ML estimates for known or invented materials (not first-principles results)

Task: estimate the ML-r²SCAN result for S and Zn on each other's sites in CaZnS2 (Pna21) (charge: 0).
Answer: swap energy ΔE_swap for two nearby atoms 3.90 eV

Q: What does ML-r²SCAN+rVV10 give for As and Ca on each other's sites in Ca4As3 (I-43d) (charge: 0)?
A: The swap energy ΔE_swap for two nearby atoms is 4.57 eV.

Task: estimate the ML-r²SCAN+rVV10 result for Ni and Sr on each other's sites in SrNi2Sb2 (P-3m1) (charge: 0).
Answer: swap energy ΔE_swap for two nearby atoms 3.77 eV

Task: estimate the ML-r²SCAN result for the B–Co exchange defect in orthorhombic Co3B2 (Cmc21) (charge: 0).
Answer: swap energy ΔE_swap for two nearby atoms 3.07 eV

Task: estimate the ML-r²SCAN result for the B–Ni exchange defect in tetragonal Ni5B2Te (I4/mcm) (charge: 0).
Answer: swap energy ΔE_swap for two nearby atoms 2.36 eV

Task: estimate the ML-r²SCAN result for the Sc–Sr exchange defect in orthorhombic SrSc2SiO6 (Cmc21) (charge: 0).
Answer: swap energy ΔE_swap for two nearby atoms 2.24 eV

Task: estimate the ML-r²SCAN result for the Al–Sc exchange defect in cubic ScAl2 (Fd-3m) (charge: 0).
Answer: swap energy ΔE_swap for two nearby atoms 2.88 eV

Task: estimate the ML-r²SCAN result for the Ba–O exchange defect in orthorhombic BaCuV2O7 (Pnma) (charge: 0).
Answer: swap energy ΔE_swap for two nearby atoms 6.69 eV

Task: estimate the ML-r²SCAN result for the Pd–Ni exchange defect in hexagonal GeNiPd (P-62m) (charge: 0).
Answer: swap energy ΔE_swap for two nearby atoms 0.54 eV

Q: What does ML-r²SCAN give for the Pb–La exchange defect in cubic La4Pb3 (I-43d) (charge: 0)?
A: The swap energy ΔE_swap for two nearby atoms is 3.64 eV.

Task: estimate the ML-r²SCAN+rVV10 result for the Se–In exchange defect in orthorhombic In2Se5 (Fdd2) (charge: 0).
Answer: swap energy ΔE_swap for two nearby atoms 2.00 eV

Task: estimate the ML-r²SCAN result for the Ir–Ti exchange defect in cubic Ti3Ir (Pm-3n) (charge: 0).
Answer: swap energy ΔE_swap for two nearby atoms 1.23 eV

Task: estimate the ML-r²SCAN result for the Al–As exchange defect in orthorhombic AsAlC2 (Pmc21) (charge: 0).
Answer: swap energy ΔE_swap for two nearby atoms 1.57 eV

Q: What does ML-r²SCAN give for the Co–Nb exchange defect in cubic NbCo (Pm-3m) (charge: 0)?
A: The swap energy ΔE_swap for two nearby atoms is 1.79 eV.

Task: estimate the ML-r²SCAN+rVV10 result for the Al–Ga exchange defect in tetragonal GaAlSb2 (P-4m2) (charge: 0).
Answer: swap energy ΔE_swap for two nearby atoms -0.01 eV

Task: estimate the ML-r²SCAN+rVV10 result for the Hg–Mg exchange defect in rhombohedral HgMgTe2 (R3m) (charge: 0).
Answer: swap energy ΔE_swap for two nearby atoms -0.04 eV

Q: What does ML-r²SCAN give for the Tl–Sr exchange defect in tetragonal SrTl2Cl8 (I422) (charge: 0)?
A: The swap energy ΔE_swap for two nearby atoms is 1.57 eV.

Q: What does ML-r²SCAN give for the Al–Rh exchange defect in cubic YRhAl3 (Pm-3m) (charge: 0)?
A: The swap energy ΔE_swap for two nearby atoms is 1.77 eV.

Task: estimate the ML-r²SCAN result for the Pd–Se exchange defect in hexagonal palladium(II) selenide (P63/mmc) (charge: 0).
Answer: swap energy ΔE_swap for two nearby atoms 2.62 eV

Task: estimate the ML-r²SCAN result for the Ni–Si exchange defect in tetragonal trinickel silicide (P42/n) (charge: 0).
Answer: swap energy ΔE_swap for two nearby atoms 1.97 eV

Q: What does ML-r²SCAN give for the Si–C exchange defect in monoclinic Th2Re4Si2Mo3C2 (Cm) (charge: 0)?
A: The swap energy ΔE_swap for two nearby atoms is 2.20 eV.

Task: estimate the ML-r²SCAN result for Co and Pd on each other's sites in Nb3Cr2InCo9Pd6 (Pnma) (charge: 0).
Answer: swap energy ΔE_swap for two nearby atoms -0.13 eV

Q: What does ML-r²SCAN give for the Li–Si exchange defect in monoclinic Li2SiS3 (Cc) (charge: 0)?
A: The swap energy ΔE_swap for two nearby atoms is 2.19 eV.

Task: estimate the ML-r²SCAN result for Cu and Rh on each other's sites in CuRh (Pmma) (charge: 0).
Answer: swap energy ΔE_swap for two nearby atoms -0.04 eV

Q: What does ML-r²SCAN give for Sn and As on each other's sites in La2SnAs (Cmcm) (charge: 0)?
A: The swap energy ΔE_swap for two nearby atoms is 0.77 eV.

Task: estimate the ML-r²SCAN result for the Ga–Eu exchange defect in monoclinic EuGa3O6 (Cm) (charge: 0).
Answer: swap energy ΔE_swap for two nearby atoms 2.15 eV

Q: What does ML-r²SCAN give for the Pd–Y exchange defect in orthorhombic Y2PdO5 (Pnma) (charge: 0)?
A: The swap energy ΔE_swap for two nearby atoms is 3.00 eV.

Task: estimate the ML-r²SCAN result for the Al–Ca exchange defect in C5A3 (pentacalcium trialuminate) (charge: 0).
Answer: swap energy ΔE_swap for two nearby atoms 2.32 eV

Q: What does ML-r²SCAN+rVV10 give for the Pb–Sn exchange defect in orthorhombic PbSnS3 (Pnma) (charge: 0)?
A: The swap energy ΔE_swap for two nearby atoms is 1.59 eV.

Q: What does ML-r²SCAN give for the Cu–Ge exchange defect in cubic GeCu2 (Fd-3m) (charge: 0)?
A: The swap energy ΔE_swap for two nearby atoms is 0.79 eV.

Q: What does ML-r²SCAN give for the Ca–Cd exchange defect in cubic Ca3CdN (Pm-3m) (charge: 0)?
A: The swap energy ΔE_swap for two nearby atoms is 2.37 eV.

Task: estimate the ML-r²SCAN result for the Ge–Zr exchange defect in tetragonal Zr3GeO8 (I-42m) (charge: 0).
Answer: swap energy ΔE_swap for two nearby atoms 1.32 eV